{"compound": "Sc4CoAl3", "space_group": "P4/mmm", "method": "ML-r²SCAN", "CIELAB lightness L*": 78.7}
{"compound": "La2PdZn3", "space_group": "Fmmm", "method": "ML-r²SCAN", "CIELAB lightness L*": 83.0}
{"compound": "Mn7Nb7Ni5Pt5W30", "space_group": "Cmmm", "method": "ML-r²SCAN", "CIELAB lightness L*": 80.8}
{"compound": "Ca2Pd4AuAs3", "space_group": "P-4m2", "method": "ML-r²SCAN", "CIELAB lightness L*": 76.0}
{"compound": "Sc2GeGa3", "space_group": "P-3m1", "method": "ML-r²SCAN", "CIELAB lightness L*": 81.9}
{"compound": "NiMn4Al", "space_group": "F-43m", "method": "ML-r²SCAN", "CIELAB lightness L*": 79.6}
{"compound": "Pd4CuGa", "space_group": "C2/m", "method": "ML-r²SCAN", "CIELAB lightness L*": 81.5}
{"compound": "Zn2Co5Cu7Ni5Bi2", "space_group": "P-4", "method": "ML-r²SCAN", "CIELAB lightness L*": 81.8}